Surrogate-model predictions for materials that may not exist (not calculations).

Compound; Symmetry; Functional; Imaginary part of the interband dielectric function at 5 eV
Hf3 Rh20 Sc1; I4/mcm; ML-r²SCAN; 8.20
As4 La3 Sc1; P-3m1; ML-r2SCAN+rVV10; 8.7
Cu1 Mg2 Si1; Amm2; ML-r²SCAN; 5.03
UNi2Ga; I4/mmm; ML-r²SCAN; 10.1
Au12 Cu1; I4/mmm; ML-r²SCAN; 4.76
Al1 As1 Ba2 Sb1; P21/m; ML-r2SCAN+rVV10; 7.55
B1 Hf1 In1 Nb1; F-43m; ML-r²SCAN; 10.8
Hf3 Ir12 Mg2 Sc2 Sn18; P-4; ML-r²SCAN; 11.7
B3 Ba1 Ir5; C2; ML-r²SCAN; 8.26
Ag1 Au2 Pt1; I-4m2; ML-r²SCAN; 5.18
La3 Pd2 Ru1 Sn3; P-62m; ML-r²SCAN; 9.2
Co2 Hf1 Y3; P4/mmm; ML-r²SCAN; 7.49
YMg5Ge7; Imm2; ML-r²SCAN; 6.55
La1 Sc2 Si12 Y3; C2/m; ML-r²SCAN; 9.6
SrRhGa3; I4mm; ML-r²SCAN; 5.78
Al3 B4 Ge1; P4/mmm; ML-r²SCAN; 9.7